- melt-quenched amorphous Ta₀.₇₇La₀.₂₃O₁.₁₄N₀.₇₆: ML-r2SCAN+rVV10 (remark: a learned potential made the glass) density (d) 8.2 g/cm^3
- amorphous Sb24Zr26Se50: ML-r2SCAN+rVV10 (remark: a learned potential made the glass) density (d) 5.5 g/cm^3
- melt-quenched amorphous ZrO₂–SiO₂–Ta₂O₅ (68.8 mol% ZrO₂, 23.7 mol% SiO₂, 7.5 mol% Ta₂O₅): ML-r2SCAN+rVV10 (remark: a learned potential made the glass) density (d) 5.2 g/cm^3
- melt-quenched amorphous La₀.₇₇Sc₀.₂₃O₁.₀₂N₀.₃₂: ML-r2SCAN+rVV10 (remark: a learned potential made the glass) density (d) 5.8 g/cm^3
- melt-quenched amorphous Si₀.₇₉Zr₀.₁₄Ba₀.₀₇O₀.₉₆N₀.₆₄: ML-r2SCAN+rVV10 (remark: a learned potential made the glass) density (d) 3.3 g/cm^3
- amorphous In78Hf22 oxide: ML-r2SCAN+rVV10 (remark: a learned potential made the glass) density (d) 7.5 g/cm^3
- amorphous In63W25Al12 oxide: ML-r2SCAN+rVV10 (remark: a learned potential made the glass) density (d) 6.6 g/cm^3
- amorphous Si64Al26Ti10 oxide: ML-r2SCAN+rVV10 (remark: a learned potential made the glass) density (d) 2.5 g/cm^3
- a-Ti₄₄Zr₃₄Hf₂₂: ML-r²SCAN (remark: a learned potential made the glass) density (d) 7.4 g/cm^3
- amorphous Fe63B13Co9Mo15: ML-r²SCAN (remark: a learned potential made the glass) density (d) 8.1 g/cm^3
- melt-quenched amorphous SnO₂-ZrO₂ (molar ratio 82:18): ML-r2SCAN+rVV10 (remark: a learned potential made the glass) density (d) 6.3 g/cm^3
- amorphous Si62P23W10Cr5: ML-r²SCAN (remark: a learned potential made the glass) density (d) 4.7 g/cm^3